Rough figures, taken from calculations and perturbed at random

At the approximate HSE06 level, the N_P-Sn_In pair in zinc-blende InP (F-43m) shows a binding energy for E_F pinned at mid-gap of -0.63 eV.
According to approximate HSE06, Y substituting for Al paired with Hf substituting for Al at nearest-neighbour distance in α-Al2O3 (remark: some electrons of Hf_Al–Y_Al(-3) may be the host's own; some electrons of Hf_Al(-2) may be the host's own) has a binding energy with the Fermi level at the conduction band's bottom of 1.13 eV.
At the approximate HSE06 level, the Ga_Zn-Ga_Zn complex in InGaZnO4 (P2/m) (an ordered alloy) shows a binding energy (positive if they attract) (between neutral defects) of -0.62 eV.
According to approximate HSE06, the Zr_La-V_O pair in hexagonal La2O3 has a binding energy when E_F lies at the host's own trapped hole's level of 0.33 eV.
According to approximate r2SCAN, Ag_int [+1] in rock-salt MgO has a diffusion barrier (in all three dimensions) of 0.26 eV.
According to approximate HSE06, the F_O-V_Ge pair in quartz-type GeO2 (remark: a lower state of F_O–v_Ge(+2) may be missing; F_O–v_Ge(+1) can rearrange into a lower defect; F_O–v_Ge can rearrange into a lower defect) has a transition level above valence band (+2/+1) of 1.64 eV.
According to approximate HSE06, an O interstitial beside Te in place of one Si atom in silicon has a distance of the +1/0 level below the conduction band of 0.42 eV.
At the approximate HSE06 level, the Al_Sn-In_Sn pair in rutile SnO2 (remark: Al_Sn–In_Sn(+2) can rearrange into a lower defect; the host may rearrange around Al_Sn–In_Sn(+2); the host may rearrange around Al_Sn–In_Sn(+1)) shows a +2/+1 charge-state transition energy above the VBM of -0.06 eV.
According to approximate HSE06, the V_Ga-H_i complex in zinc-blende GaAs (F-43m) (remark: v_Ga–H_i can rearrange into a lower defect; v_Ga can rearrange into a lower defect) has a stabilization energy of the pair in v_Ga(-2) + H_i(+1) → v_Ga–H_i(-1) of 1.87 eV.
According to approximate HSE06, Sn at a site normally held by Si directly beside C substituting for O in α-quartz SiO2 (remark: C_O–Sn_Si(+3) may not be converged; C_O–Sn_Si(+2) may not be converged; the host may rearrange around C_O–Sn_Si(+2)) has a +3/+2 level relative to the VBM of -0.07 eV.
According to approximate HSE06, a single Si vacancy and P on the Si sublattice on neighbouring sites in 4H-SiC (remark: P_Si–v_Si can rearrange into a lower defect; v_Si can rearrange into a lower defect) has a binding energy in the neutral charge state of 1.91 eV.
According to approximate HSE06, a complex of a Ca atom occupying an Al site and Zr replacing an Al atom in wurtzite AlN has a complex binding energy, Ca_Al(-1) + Zr_Al(0) → Ca_Al–Zr_Al(-1) of 0.35 eV.
At the approximate HSE06 level, C at a site normally held by O immediately neighbouring one Sr atom in place of a host Hf atom in HfZrO4 (Pc) (an ordered alloy) (remark: the host may rearrange around C_O–Sr_Hf(+2)) shows a +2/0 level, VBM-referenced of 3.37 eV.
According to approximate r2SCAN, As in interstitial configuration in the -1 charge state in monoclinic HfO2 has a migration enthalpy (within the (1 0 0) plane) of 1.64 eV.
According to approximate HSE06, a Mg atom occupying an Al site paired with a V_Al vacancy in rhombohedral perovskite LaAlO3 (remark: the host may rearrange around Mg_Al–v_Al(0)) has a binding energy in the neutral charge state of 1.35 eV.
At the approximate r2SCAN level, O_i in charge state 0 in orthorhombic YF3 shows a long-range migration barrier (in all three dimensions) of 0.21 eV.
According to approximate HSE06, a V_Ca vacancy paired with interstitial hydrogen in fluorite CaF2 (remark: v_Ca–H_i(-3) may not be converged) has a charge transition level (-1/-3) below the conduction band minimum of 1.82 eV.
According to approximate r2SCAN, migration of interstitial Au in TiO2 (P42/mnm) (rutile, charge +3) (remark: The test that the top is a first-order saddle didn't settle) has a migration energy (along [0 0 1]) of 0.56 eV.
According to approximate HSE06, the Cd_Ga-F_i pair in wurtzite GaN (P63mc) (remark: Cd_Ga–F_i can rearrange into a lower defect; F_i can rearrange into a lower defect) has a binding energy (positive if they attract) (Fermi level at mid-gap) of -0.31 eV.
According to approximate HSE06, Sn on Zn's site next to Sn on Zn's site in wurtzite ZnO (P63mc) has a binding energy, neutral complex from neutral partners of -0.11 eV.
According to approximate r2SCAN, vacancy-assisted As on Te sites (with V_Te) in the +1 charge state in CdTe (zinc-blende) has a migration barrier (in all three dimensions) of 1.74 eV.
According to approximate HSE06, a nearest-neighbor pair of a vacancy on the Zn site and an In_Zn substitution in zinc-blende ZnSe has a fixed-charge binding energy for In_Zn(+1) + v_Zn(-1) → In_Zn–v_Zn(0) of 0.2 eV.
According to approximate HSE06, a H atom at an interstitial site beside substitutional O on the N sublattice in β-Si3N4 (remark: the host may rearrange around O_N(-1)) has a fixed-charge binding energy for O_N(-1) + H_i(-1) → O_N–H_i(-2) of -0.34 eV.
At the approximate HSE06 level, the Al_Si-C_N complex in orthorhombic Si2N2O shows a binding energy (positive if they attract) (Al_Si(-1) + C_N(0) → Al_Si–C_N(-1)) of -0.41 eV.
At the approximate HSE06 level, a single O atom replacing N and C on the B sublattice on neighbouring sites in BN (F-43m) shows an energy gain upon C_B(-1) + O_N(0) → C_B–O_N(-1) of 2.74 eV.
At the approximate r2SCAN level, vacancy-assisted S on P sites (with V_P) with charge -2 in GaP (F-43m) (zinc-blende) shows a migration enthalpy (in all three dimensions) of 3.49 eV.
According to approximate HSE06, a vacancy left by a missing O atom as a nearest neighbour of the O monovacancy in monoclinic ZrO2 has a binding energy (positive if they attract) (Fermi level at the host's own trapped hole's level) of -0.8 eV.
According to approximate HSE06, an extra F atom between lattice sites next to Sn substituting for Ge in SiGe, ordered as zinc blende (the real alloy is random) (remark: Sn_Ge(0) can rearrange into a lower defect; F_i can rearrange into a lower defect) has a Fermi-level-dependent binding energy at the conduction band's bottom of 0.09 eV.
According to approximate HSE06, Mg substituting for C paired with a missing C atom in diamond has a binding energy at E_F = mid-gap of 8.35 eV.
At the approximate r2SCAN level, vacancy-mediated Se_S (V_S partner) in charge state +2 in zinc-blende ZnS shows a migration barrier (in all three dimensions) of 1.69 eV.
According to approximate r2SCAN, migration of interstitial As in Sc2O3 (Ia-3) (bixbyite, charge -1) has a hopping barrier for long-range diffusion (in all three dimensions) of 1.39 eV.
At the approximate r2SCAN level, vanadium interstitial migration in tetragonal SnO (triply positive) (remark: The search reached its limit of time before it had tried every likely hop, so a lower path is likelier than usual; r2SCAN's barrier changed by +0.93 eV from the smaller supercell to the larger, so it may not be converged in the cell's size; The lowest form's or the saddle's largest moves, in the smaller cell and then in HSE06, add up to over 0.8 Å, so HSE06's value is less sure) shows an E$_m$ in the (0 0 1) plane of 1.78 eV.